Compound, Space group, System, Functional, Remark, Result
Zn2SiO4, Pnma, "silver-for-zinc substitution, growth conditions most conducive to defect formation", ML-r²SCAN with HSE06 band edges, further charges may be stable, ΔH_f (E_F = E_VBM + E_g/2) 1.7 eV
NaNb3O8, P3221, "Na on Nb's site, in the growth that favours it most", ML-r²SCAN with HSE06 band edges, further charges may be stable, ΔH_f (E_F = E_VBM + E_g/2) 3.6 eV
BiSbO4, P-1, hydrogen interstitial, "an ML model of the study of a defect (r²SCAN, against HSE06's band edges)", further charges may be stable, defect formation enthalpy at mid-gap E_F under the growth conditions most favourable to the defect 0.1 eV
ruthenium silicide RuSi, P2_13, "phosphorus-for-silicon substitution, growth conditions most conducive to defect formation", ML-r²SCAN with HSE06 band edges, further charges may be stable, ΔH_f (E_F = E_VBM + E_g/2) 0.5 eV